## KBiW2O8 (I-4)
ML-r2SCAN + spin-orbit coupling results
band gap E_g including spin-orbit coupling (r2SCAN): 3.13 eV

## Ca3GeO (Pm-3m)
ML-r2SCAN + spin-orbit coupling results
band gap E_g including spin-orbit coupling (r2SCAN): 0.16 eV

## KBi (P21/c)
ML-r2SCAN + spin-orbit coupling results
band gap E_g including spin-orbit coupling (r2SCAN): 0.46 eV

## InSCl (P21/c)
ML-r2SCAN + spin-orbit coupling results
band gap E_g including spin-orbit coupling (r2SCAN): 2.82 eV

## La2AgCuO2Te2 (P-4m2)
ML-r2SCAN + spin-orbit coupling results
band gap E_g including spin-orbit coupling (r2SCAN): 1.71 eV

## SrNi2US6 (R3)
ML-r2SCAN + spin-orbit coupling results
band gap E_g including spin-orbit coupling (r2SCAN): 0.48 eV

## ZnPbF4 (C2/c)
ML-r2SCAN + spin-orbit coupling results
band gap E_g including spin-orbit coupling (r2SCAN): 4.37 eV

## CsUH2Cl8 (P-1)
ML-r2SCAN + spin-orbit coupling results
band gap E_g including spin-orbit coupling (r2SCAN): 1.52 eV

## TlSnF3 (R3c)
ML-r2SCAN + spin-orbit coupling results
band gap E_g including spin-orbit coupling (r2SCAN): 3.71 eV

## C18F24N6O6S2 (P-1)
ML-r2SCAN + spin-orbit coupling results
band gap E_g including spin-orbit coupling (r2SCAN): 1.90 eV

## Ag2BeGeTe2Se2 (C2)
ML-r2SCAN + spin-orbit coupling results
band gap E_g including spin-orbit coupling (r2SCAN): 0.47 eV

## Ga2Sn2S5 (Pna21)
ML-r2SCAN + spin-orbit coupling results
band gap E_g including spin-orbit coupling (r2SCAN): 1.89 eV